Estimated by a model fitted to DFT

At the ML-HSE06 level, Fe on Al's site next to Nb on Al's site in α-Al2O3 shows a neutral-state association energy of 1.86 eV.

According to estimated r2SCAN, Sn_int(+2) in WSe2 (bulk 2H) has a migration barrier of 1.53 eV.

According to ML-HSE06, Al on Hf's site next to Sr on Hf's site in ferroelectric orthorhombic HfO2 has a binding energy (positive if they attract) (between neutral defects) of 1.45 eV.

At the surrogate HSE06 level, the Ti_Mo substitutional defect and an interstitial Fe atom side by side in bulk 2H-MoS2 shows a binding energy associated with Ti_Mo(-2) + Fe_i(+1) → Ti_Mo–Fe_i(-1) of 1.14 eV.

At the ML-estimated HSE06 level, a Ge atom occupying a Ga site next to a Li_i interstitial in wurtzite GaN shows a binding energy at E_F = the conduction band's bottom of -0.47 eV.

According to ML-predicted HSE06, an extra, interstitial C atom beside a Ga_Te substitution in zinc-blende CdTe (remark: shallow levels aren't counted) has a ε(+1/-1) − E_V of 0.95 eV.

At the ML-predicted r2SCAN level, Hf atom at an interstitial site [+1] in GaSb (F-43m) (zinc-blende) shows a hopping barrier for long-range diffusion of 1.67 eV.

At the estimated HSE06 level, the nearest-neighbour configuration of Li at a site normally held by Si and a single Cl atom replacing N in orthorhombic Si2N2O (remark: shallow levels aren't counted) shows a ε(+2/+1) above the valence band maximum of 0.17 eV.

According to estimated HSE06, a K interstitial beside a B atom occupying a C site in C (Fd-3m) has a defect-pair binding energy for B_C(-1) + K_i(+1) → B_C–K_i(0) of 1.24 eV.

At the ML-predicted HSE06 level, a single Sr atom replacing Si next to a single P atom replacing O in hafnon, HfSiO4 shows a binding energy (positive if they attract) (P_O(+1) + Sr_Si(0) → P_O–Sr_Si(+1)) of 5.07 eV.

According to ML-r2SCAN, interstitial C with charge +4 in In2O3 (bixbyite) has a diffusion barrier of 1.76 eV.

At the ML-predicted r2SCAN level, migration of interstitial As in La2O3 (P-3m1) (hexagonal, charge +5) shows a hopping barrier for long-range diffusion of 2.02 eV.